# Machine-learning estimates for real and hypothetical materials (not first-principles results)

With ML-r2SCAN meta-GGA, we obtain for a-Co65Zr25P10 (at.%) (remark: a learned potential made the glass) a mean coordination number (MCN) of 12.1. Calculations on a-Fe78Nb13Mo9 (at.%) with ML-r2SCAN meta-GGA (remark: a learned potential made the glass) yield a mean coordination number (MCN) of 12.7. With ML-r2SCAN+rVV10, we obtain for glassy In17Te41Se42 (at.%) (remark: a learned potential made the glass) a mean coordination number (MCN) of 2.8. With ML-r2SCAN meta-GGA, we obtain for glassy Fe74Co16Se10 (at.%) (remark: a learned potential made the glass) a mean coordination number (MCN) of 12.1.